At the ML-r2SCAN, quasi-harmonic to first order level, orthorhombic Ac2WO6 (space group Pmn21) shows an average linear CTE at 300 K (r2SCAN) of 7.2 ppm/K.
According to ML-r2SCAN, quasi-harmonic to first order, cubic LiFeAgF5 (space group Ia-3d) has an average linear CTE at 300 K (r2SCAN) of 24.1 ppm/K.
At the ML-r2SCAN, quasi-harmonic to first order level, Ti2Ni2Au (space group Cmcm) shows an average linear CTE at 300 K (r2SCAN) of 11.0 ppm/K.
At the ML-r2SCAN level, FeZn (space group P4/mmm) shows an average linear thermal expansivity at T = 300 K of 14.8 ppm/K.
At the ML-r2SCAN, quasi-harmonic to first order level, monoclinic CoNbO4 (space group P2/c) shows an average linear CTE at 300 K (r2SCAN) of 5.2 ppm/K.
According to ML-r2SCAN, quasi-harmonic to first order, monoclinic Sc6SiSe4 (space group C2/m) has an average linear CTE at 300 K (r2SCAN) of 11.8 ppm/K.
According to ML-r2SCAN, quasi-harmonic to first order, Y3ZnGe3 (space group C2/m) has an average linear CTE at 300 K (r2SCAN) of 12.4 ppm/K.
At the ML-r2SCAN, quasi-harmonic to first order level, La2Ga2Pb3 (space group C2/m) shows an average linear CTE at 300 K (r2SCAN) of 16.5 ppm/K.
At the ML-r2SCAN, quasi-harmonic to first order level, Ti6SiBi2 (space group P-62m) shows an average linear CTE at 300 K (r2SCAN) of 9.9 ppm/K.
According to ML-r2SCAN, trigonal Ga3CoCu3Ni (space group P-3m1) has an average linear thermal expansivity at T = 300 K of 16.0 ppm/K.
At the ML-r2SCAN, quasi-harmonic to first order level, cubic Ni9Co7 (space group Pm-3m) shows an average linear CTE at 300 K (r2SCAN) of 10.8 ppm/K.
At the ML-r2SCAN, quasi-harmonic to first order level, cubic MnNi (space group Pm-3m) shows an average linear CTE at 300 K (r2SCAN) of 9.6 ppm/K.